# Surrogate-model predictions for known or invented materials (not first-principles results)

When Zr₄Tc₃Cr₂ (012) (P1̄) is calculated with ML-r²SCAN, the work function is 3.65 eV.
We ran ML-HSE on a Mg_Al center in Al₂SiO₅ (P1̄) (remark: further charges may be stable) and found that its transition level above valence band (0/-1) is 0.74 eV.
We ran ML-r²SCAN on FrRb7CaF10 (I4/mmm) (remark: without LO-TO splitting) and found that its highest zone-center phonon frequency is 343 cm⁻¹.
When monolayer InSe on Hf(10-10) is calculated with ML-r2SCAN+rVV10, the unrelaxed work of separation is 5.03 J/m².